# A fitted model's guesses for possibly hypothetical materials

Compound & Method & Remark & Work per unit area to separate the interface into two free surfaces [J m⁻²] \\
\hline
In$_{4}$Se$_{3}$(010) on a Ge(110) substrate, lattice match 2 & ML-r2SCAN+rVV10 & this method failed a lab check & 0.78 \\
ZrRh$_{3}$(100) on a NbP(001) substrate & ML-r2SCAN+rVV10 & this method failed a lab check & 5.27 \\